According to ML-r2SCAN, NdMgZrP₃ (C2/m) has an incompressibility of 90 GPa.